Learned estimates of DFT results for known or invented materials:

Y4Mg3S9 in I41/amd
functional: ML-r²SCAN+rVV10
r2SCAN-BTE orientationally averaged lattice thermal conductivity at 300 K in the isotopically pure limit: 3.7 W/m·K

BaMgO2 in Pnma, no. 62, absolute temperature 300 K
functional: ML-r²SCAN
κ_lat without phonon-isotope scattering: 4.9 W/m·K

BaO5Sm2Zn in I4/mcm, no. 140
functional: ML-r²SCAN
r2SCAN-BTE orientationally averaged lattice thermal conductivity at 300 K in the isotopically pure limit: 3.21 W/m·K

Al3CdLiSb4 in P-42m, no. 111
functional: ML-r²SCAN+rVV10
r2SCAN-BTE orientationally averaged lattice thermal conductivity at 300 K in the isotopically pure limit: 8.8 W/m·K

AsGa2InSe3 in Pmm2, no. 25, absolute temperature 300 K
functional: ML-r²SCAN+rVV10
κ_lat without phonon-isotope scattering: 5.3 W/m·K

CsF4Ti in P4/nmm, no. 129, absolute temperature 300 K
functional: ML-r²SCAN+U
κ_lat without phonon-isotope scattering: 1.27 W/m·K

ordered AgLuTe1.5S0.5 in C2, no. 5
functional: ML-r²SCAN+rVV10
r2SCAN-BTE orientationally averaged lattice thermal conductivity at 300 K in the isotopically pure limit: 0.63 W/m·K

GeN4Si2 in Cmm2, no. 35, absolute temperature 300 K
functional: ML-r²SCAN
κ_lat without phonon-isotope scattering: 126 W/m·K

AlBi2O5 in Cc, no. 9, temperature: 300
functional: ML-r²SCAN
r2SCAN-BTE orientationally averaged lattice thermal conductivity at 300 K in the isotopically pure limit: 1.98 W/m·K

C7H7ClN2 in Cc, no. 9
functional: ML-r²SCAN+rVV10
r2SCAN-BTE orientationally averaged lattice thermal conductivity at 300 K in the isotopically pure limit: 1.47 W/m·K

GeLi2O4Pb in Pmn21, no. 31, absolute temperature 300 K
functional: ML-r²SCAN
κ_lat without phonon-isotope scattering: 2.62 W/m·K

FGe4K5Nd4O16 in I-4, no. 82, absolute temperature 300 K
functional: ML-r²SCAN
κ_lat without phonon-isotope scattering: 1.98 W/m·K

K3BiSe3 in P213, at 300 K
functional: ML-r²SCAN+rVV10
κ_lat without phonon-isotope scattering: 0.43 W/m·K

N2STe2Y4 in C2/m, no. 12, absolute temperature 300 K
functional: ML-r²SCAN
κ_lat without phonon-isotope scattering: 4.6 W/m·K

Rb2Te2Zn in P42/mcm, no. 132, absolute temperature 300 K
functional: ML-r²SCAN+rVV10
κ_lat without phonon-isotope scattering: 1.00 W/m·K

MgSnO3 in R-3, at 300 K
functional: ML-r²SCAN
κ_lat without phonon-isotope scattering: 13.9 W/m·K

Ga2Se2Te in I41md, no. 109
functional: ML-r²SCAN
r2SCAN-BTE orientationally averaged lattice thermal conductivity at 300 K in the isotopically pure limit: 3.07 W/m·K

Bi2GaP3 in Cc, no. 9
functional: ML-r²SCAN+rVV10
r2SCAN-BTE orientationally averaged lattice thermal conductivity at 300 K in the isotopically pure limit: 4.0 W/m·K

C30H22N6 in P-1, no. 2, temperature: 300
functional: ML-r²SCAN
r2SCAN-BTE orientationally averaged lattice thermal conductivity at 300 K in the isotopically pure limit: 1.69 W/m·K

NaLi3O2 in Ibam, at 300 K
functional: ML-r²SCAN
κ_lat without phonon-isotope scattering: 7.3 W/m·K

Li6Nb2O21Sb4Sr3 in P1, no. 1, absolute temperature 300 K
functional: ML-r²SCAN
κ_lat without phonon-isotope scattering: 3.3 W/m·K

Mg5ZnGaBiSb6 in P21/c
functional: ML-r²SCAN
r2SCAN-BTE orientationally averaged lattice thermal conductivity at 300 K in the isotopically pure limit: 0.93 W/m·K

Fe3NbNi3O14Si2 in P321, no. 150, absolute temperature 300 K
functional: ML-r²SCAN+U
κ_lat without phonon-isotope scattering: 3.7 W/m·K

Ba2FeS5Y in Cmc21, no. 36, absolute temperature 300 K
functional: ML-r²SCAN
κ_lat without phonon-isotope scattering: 2.10 W/m·K

K3BiO3 in P21, at 300 K
functional: ML-r²SCAN+rVV10
κ_lat without phonon-isotope scattering: 1.02 W/m·K

Dy2MnNiO6 double perovskite, absolute temperature 300 K
functional: ML-r²SCAN+U
κ_lat without phonon-isotope scattering: 7.1 W/m·K

Mg3P8Sr9 in P-42m, no. 111, temperature: 300
functional: ML-r²SCAN+rVV10
r2SCAN-BTE orientationally averaged lattice thermal conductivity at 300 K in the isotopically pure limit: 2.04 W/m·K

TlErSe2 in R-3m, at 300 K
functional: ML-r²SCAN+rVV10
κ_lat without phonon-isotope scattering: 1.62 W/m·K

Li2PbSb2Sr in P-3m1, no. 164, absolute temperature 300 K
functional: ML-r²SCAN
κ_lat without phonon-isotope scattering: 1.36 W/m·K

Li2CdSnTe4 in I-42m, at 300 K
functional: ML-r²SCAN+rVV10
κ_lat without phonon-isotope scattering: 3.6 W/m·K

I2Na4NdO12Y in P21/c, no. 14
functional: ML-r²SCAN
r2SCAN-BTE orientationally averaged lattice thermal conductivity at 300 K in the isotopically pure limit: 2.12 W/m·K

H2N4TiW in Pm, no. 6, absolute temperature 300 K
functional: ML-r²SCAN
κ_lat without phonon-isotope scattering: 17.1 W/m·K